At the ML-r2SCAN level, a (010) slab of monoclinic Al2Mg2O5 (P21/c) (from the bulk band edges) shows an EA of 1.76 eV.
According to ML-r2SCAN+rVV10, a (10-14) slab of rhombohedral CeTlTe2 (R-3m) (from the bulk band edges) has an EA of 3.34 eV.
At the ML-r2SCAN+rVV10 level, a (110) slab of orthorhombic Ba3O4 (Fdd2) (from the bulk band edges) shows an EA of 0.60 eV.
According to ML-HSE06, the (01-12) surface of MgHfF6 (R-3) (from the bulk band edges) has an EA of 2.23 eV.
According to ML-HSE06, a (1-10) slab of triclinic SrBi6O20P4 (P-1) (from the bulk band edges) has an EA of 2.30 eV.
According to ML-HSE06, a (110) slab of monoclinic Mo6ZrK8O24 (C2/m) (from the bulk band edges) has an EA of 2.50 eV.
According to ML-HSE06, a (100) slab of orthorhombic Ge2ON2 (Cmc21) (from the bulk band edges) has an EA of 5.93 eV.
According to ML-r2SCAN, a (110) slab of tetragonal ZrZnN2 (I-42d) (from the bulk band edges) has an EA of 2.17 eV.
According to ML-r2SCAN+U, a (11-1) slab of monoclinic FeNa3O3 (C2/m) (from the bulk band edges) has an EA of 0.96 eV.
According to ML-r2SCAN, a (111) slab of orthorhombic AuAc4NaO8 (Cmmm) (from the bulk band edges) has an EA of 2.68 eV.
According to ML-r2SCAN, a (011) slab of orthorhombic SnCaO3 (from the bulk band edges) has an EA of 3.40 eV.
According to ML-r2SCAN+rVV10, a (10-1) slab of monoclinic SiSe2 (P21/c) (from the bulk band edges) has an EA of 3.59 eV.